Approximate values from a learned model for known or invented materials.

Compound	Space group	System	Functional	Remark	Result
La2PtTe	R-3m	-	ML-r2SCAN+rVV10	-	predicted band gap 0.00 eV
Co(0001) on Ti-ended Ti2AlC(0001) (211 MAX structure)	-	-	ML-r2SCAN+rVV10	this method failed a lab check	work of separation 5.10 J/m²
MgHf (1 1 0) surface	Cmme	-	ML-DFT (r2SCAN)	-	adsorption energy of H by r2SCAN -0.78 eV
GaAlO3	Pna21	Cr dopant on a Ga site	ML-hybrid DFT (HSE06)	further charges may be stable	transition level above valence band (+1/0) 2.23 eV
YHfAgPd5	P3m1	(01-13) surface	ML-DFT (r2SCAN)	-	work function 4.15 eV
CaGaB3O7	Cmme	evaluated at temperature T = 300 K	ML-DFT (r2SCAN)	-	isotopically pure lattice thermal conductivity 7.9 W/(m K)
Im-3m V(110) on Pnma BaCO3(100)	-	-	ML-r2SCAN+rVV10 with HSE06 band edges	this method failed a lab check	electron barrier 1.77 eV
Cd0.625Hg0.375S/Hg0.375Cd0.625S0.875Te0.125 heterojunction grown on InP(001)	-	-	ML-HSE06 + spin-orbit coupling	this method failed a lab check	electron barrier from the first layer into the second -0.01 eV
Zr4SiAs7	P-3m1	-	ML-DFT (r2SCAN)	-	shear modulus 59 GPa
Cr4Se3S3	R3	Cr-site vacancy	ML-hybrid DFT (HSE06)	further charges may be stable	transition level above valence band (0/-1) 0.47 eV
amorphous Ti67Si28Al5 oxide	-	-	ML-r2SCAN with HSE06's shift	a learned potential made the glass; this method failed a lab check	predicted Tauc gap 4.25 eV
FeCr2Se4	C2/m	Cr and Fe on each other's sites, charge: 0	ML-DFT (r2SCAN)	-	energy to exchange two nearby atoms 0.26 eV
film of TiO2(110) [P42/mnm] on tetragonal BaCu2O2(001)	-	-	ML-r2SCAN+rVV10 with HSE06 band edges	-	valence offset (film less substrate) -2.20 eV
Mo(110) in contact with LiF(110)	-	-	ML-r2SCAN+rVV10 with HSE06 band edges	-	electron barrier 5.43 eV
KBC4O8	Cmcm	evaluated at temperature T = 300 K	ML-DFT (r2SCAN)	-	isotopically pure lattice thermal conductivity 1.23 W/(m K)
SrEr2Sc2Si2S	P4/nmm	-	ML-DFT (r2SCAN)	4f levels left out	predicted band gap 0.00 eV